Hf (P63/mmc), gallium dissolved at low concentration
functional: ML-DFT-r2SCAN
solution energy E_sol (elemental solute reference): -0.61 eV